TaZn2SbO6 [No. 11] by ML-r2SCAN+U → me* 0.98 m0